Rough figures, taken from calculations and perturbed at random

approximate HSE06 gives a nearest-neighbor pair of Mg at a Si site and substitutional B on the Si sublattice in 4H-SiC (remark: B_Si–Mg_Si can rearrange into a lower defect) a charge-neutral pair binding energy of 0.9 eV.

approximate r2SCAN gives vacancy-assisted S on Se sites (with V_Se) in charge state +2 in ZnSe (F-43m) (zinc-blende) a migration barrier (in all three dimensions) of 1.39 eV.

approximate HSE06 predicts that the Be_Al-Ga_Al pair in wurtzite AlN (P63mc) has a binding energy (attraction positive) for Be_Al(-1) + Ga_Al(0) → Be_Al–Ga_Al(-1) of -0.22 eV.

approximate HSE06 gives Mg on Si's site next to interstitial Li in quartz (SiO2) (P3221) (remark: the host may rearrange around Mg_Si(0)) a binding energy of the pair in charge state +1 of 0.83 eV.

approximate HSE06 predicts that the N_O substitutional defect and Li at a site normally held by Ga side by side in β-Ga2O3 (C2/m) has a location of ε(0/-2) above the valence band edge of 2.49 eV.

approximate HSE06 predicts that the aluminum vacancy beside nitrogen at an oxygen site in alpha-Al2O3 (R-3c) (remark: N_O–v_Al can rearrange into a lower defect; v_Al can rearrange into a lower defect) has a complex binding energy with E_F at mid-gap of -0.91 eV.

approximate HSE06 gives a nearest-neighbor pair of a missing P atom and S in place of one P atom in zinc-blende GaP (remark: the host may rearrange around S_P–v_P(0); S_P–v_P can rearrange into a lower defect; v_P can rearrange into a lower defect) a binding energy for E_F pinned at mid-gap of 0.41 eV.

approximate r2SCAN gives migration of interstitial lanthanum in YOF (R-3m) (rhombohedral, charge +3) (remark: In r2SCAN the search met a form with two or more host atoms on other elements' sites, 3.7 eV under the path's top) an energy barrier for diffusion (excluding formation) (within the (0 0 1) plane) of 4.16 eV.

approximate HSE06 gives Ga on As's site next to Zn on Ga's site in zinc-blende GaAs a pair binding energy at total charge -2 of -0.24 eV.

approximate HSE06 gives Nb on Zr's site next to a vacancy of O in monoclinic ZrO2 a binding energy of the neutral pair of 0.41 eV.

approximate HSE06 gives one Li atom in place of a host Be atom as a nearest neighbour of one B atom in place of a host Be atom in wurtzite BeO (remark: some electrons of B_Be–Li_Be(-4) may be the host's own; B_Be–Li_Be(-4) may not be converged) a ε(-2/-4) measured down from the conduction band edge of 0.99 eV.

approximate r2SCAN predicts that B(Si) diffusing via V(Si), q = -1 in Si (Fd-3m) (diamond-cubic, unpaired electrons: 2) has a long-range migration barrier (in all three dimensions) of 1.92 eV.

approximate HSE06 predicts that In on Hf's site next to Zr on Hf's site in monoclinic HfO2 has a binding energy, neutral complex from neutral partners of -0.03 eV.

approximate HSE06 predicts that the Li_i defect directly beside a single Ge vacancy in diamond-cubic Ge (remark: the atom fills the vacancy) has a -2/-3 level, VBM-referenced of 0.44 eV.

approximate HSE06 predicts that substitutional Sb on the Sn site immediately neighbouring a vacancy left by a missing Sn atom in tetragonal rutile SnO2 (remark: the host may rearrange around Sb_Sn–v_Sn(0); Sb_Sn–v_Sn can rearrange into a lower defect; v_Sn(0) can rearrange into a lower defect; the host may rearrange around v_Sn(0); v_Sn can rearrange into a lower defect) has a charge-neutral pair binding energy of 2.19 eV.

approximate HSE06 predicts that the nearest-neighbour pair of one C atom in place of a host O atom and the Ta-on-Hf substitution in HfZrO4 (Pc) (an ordered alloy) has a transition level above valence band (+3/-1) of 2.85 eV.

approximate r2SCAN predicts that In interstitial carrying total charge +3 in BN (zinc-blende) (remark: In r2SCAN a form with the displaced host atom further from the guest, or the host further rearranged, lies up to 0.3 eV below the lowest compact form) has a migration barrier (in all three dimensions) of 4.81 eV.

approximate HSE06 gives the interstitial Ti atom with charge +2 in Y2O3 (Ia-3) (bixbyite, unpaired electrons: 2) a migration energy (in all three dimensions) of 1.81 eV.

approximate HSE06 gives Hf occupying one In site immediately neighbouring the Sn_Ga substitutional defect in crystalline InGaZnO4, with Ga and Zn ordered in rows (remark: Hf_In–Sn_Ga(+2) can rearrange into a lower defect) a E_B (neutral) of -0.35 eV.

approximate HSE06 gives the N_O-H_i pair in quartz-type GeO2 (remark: the host may rearrange around N_O(+2)) a binding energy (Fermi level at the host's own trapped hole's level) of -1.66 eV.

approximate r2SCAN predicts that Ag on the Ir site paired with a Ir vacancy in Ir (fcc) has a migration barrier (in all three dimensions) of 3.17 eV.

approximate HSE06 gives Mn on interstitial sites, q = +2 in LiTaO3 (R3c) (rhombohedral, unpaired electrons: 5) a migration barrier (in all three dimensions) of 2.17 eV.

approximate HSE06 predicts that In replacing a Ga atom paired with substitutional Mn on the Ga sublattice in wurtzite GaN has a +1/0 level below the conduction band minimum of 2.26 eV.

approximate HSE06 gives Sn in place of one In atom beside Mo substituting for In in bixbyite In2O3 a binding energy (positive if they attract) (Mo_In(+3) + Sn_In(+1) → Mo_In–Sn_In(+4)) of -1.03 eV.

approximate HSE06 predicts that a single P atom replacing Si with the O_N substitutional defect as its nearest neighbour in β-Si3N4 has a thermodynamic 0/-2 level above the valence band of 4.67 eV.